Within ML-r²SCAN+rVV10, the (110) face of AuLiS (No. 216) is found to have a valence band maximum below the vacuum level of 4.94 eV.
The (110) face of AlCd3AsTe3 (No. 31) was studied in ML-r2SCAN, where its valence band maximum below the vacuum level equals 5.46 eV.
Within ML-r2SCAN, the (100) surface of SeO3 (Pm-3m) is found to have a valence band maximum below the vacuum level of 7.92 eV.
The (0001) face of NiNaBr2 (No. 152) was studied in ML-r2SCAN, where its valence band maximum below the vacuum level equals 5.42 eV.
The (010) surface of BaCd3Ga4O10 (Pmna) was studied in ML-r2SCAN, where its valence band maximum below the vacuum level equals 5.65 eV.
Within ML-r2SCAN, the (01-11) surface of YZrTaO6 (P-3) is found to have a valence band maximum below the vacuum level of 7.03 eV.
Within ML-r2SCAN, the (100) face of Al2Ba2O5 (No. 12) is found to have a valence band maximum below the vacuum level of 4.01 eV.
Within ML-r2SCAN, the (110) face of ZnCaO2 (No. 141) is found to have a valence band maximum below the vacuum level of 4.45 eV.
The (001) surface of Sr2La2O5 (P21/c) was studied in ML-r2SCAN, where its valence band maximum below the vacuum level equals 4.40 eV.
Within ML-r2SCAN, the (100) face of AuFrSi2Br6 (No. 205) is found to have a valence band maximum below the vacuum level of 6.44 eV.
Within ML-r2SCAN, the (01-2) face of HfAl6Lu17O36 (No. 1) is found to have a valence band maximum below the vacuum level of 2.98 eV.
The (010) face of HfOPo (No. 29) was studied in ML-r²SCAN+rVV10, where its valence band maximum below the vacuum level equals 4.75 eV.
Within ML-r²SCAN+rVV10, the (211) face of ordered Ba0.2Sr0.8Te (No. 139) is found to have a valence band maximum below the vacuum level of 4.56 eV.
The (110) face of MgGa2GeO6 (No. 36) was studied in ML-r2SCAN, where its valence band maximum below the vacuum level equals 7.28 eV.
Within ML-r2SCAN, the (001) face of C18H13N3O3 (No. 2) is found to have a valence band maximum below the vacuum level of 5.38 eV.
Within ML-r2SCAN, the (111) surface of PuV4O12 (Pbcn) is found to have a valence band maximum below the vacuum level of 7.89 eV.
The (001) face of HfCd2S4 (No. 5) was studied in ML-r²SCAN+rVV10, where its valence band maximum below the vacuum level equals 6.14 eV.
Within ML-r²SCAN+rVV10, the (10-17) face of thallium indium selenide (TlInSe2) (No. 166) is found to have a valence band maximum below the vacuum level of 4.87 eV.
Within ML-r²SCAN+rVV10, the (112) face of Ca4Sb2O (No. 139) is found to have a valence band maximum below the vacuum level of 3.32 eV.
The (100) surface of IrOF (P21/c) was studied in ML-r2SCAN, where its valence band maximum below the vacuum level equals 5.80 eV.
The (001) face of Ca3Mg2Si2SnO11 (No. 13) was studied in ML-r2SCAN, where its valence band maximum below the vacuum level equals 5.90 eV.
Within ML-r2SCAN, the (102) face of NaBa2B3O8 (No. 112) is found to have a valence band maximum below the vacuum level of 4.79 eV.
Within ML-r2SCAN, the (107) surface of RbVN2 (Immm) is found to have a valence band maximum below the vacuum level of 3.59 eV.
Within ML-r2SCAN, the (102) face of MgGeAsP (No. 24) is found to have a valence band maximum below the vacuum level of 5.40 eV.